Estimates, from a fitted model

Columns: ML-estimated volume per atom [Å³]; ML-estimated melting temperature T_m [K]
Ca₂H₅C₄IClO, 14.17 770
Nd₁.₂₅La₀.₇₅Te₂W₂O₁₃, 14.35 1400
Nd₄B₂O₉, 13.47 2100
VO₂In, 13.04 1600
Ca2BrN, 20.5 1700
Pb₂CBr₂S₃, 25.2 800
Li₂CrH₆O₆, 8.16 760
orthorhombic SrAlBiB₂O₇ (Cmm2), 11.83 1400